{"formula": "LiO2Sb", "sg": "P21/c", "xc": "ML-r2SCAN+rVV10", "effective mass (holes) [m_0]": 2.10}
{"formula": "Sr2Y5O9(OH)·H2O", "sg": "P1", "xc": "ML-r2SCAN", "effective mass (holes) [m_0]": 5.0}
{"formula": "FO4PSn2", "sg": "C2/c", "xc": "ML-r2SCAN+U", "effective mass (holes) [m_0]": 1.47}
{"formula": "CaMoF6", "sg": "P312", "xc": "ML-r2SCAN", "effective mass (holes) [m_0]": 25.0}